AgIr3S6 [P-31c]; ML-DFT-r2SCAN; resistivity times mean free path along best axis 24 ×10⁻¹⁶ Ω m²
NiPtSn4 [P4/mmm]; ML-DFT-r2SCAN; resistivity times mean free path along best axis 13 ×10⁻¹⁶ Ω m²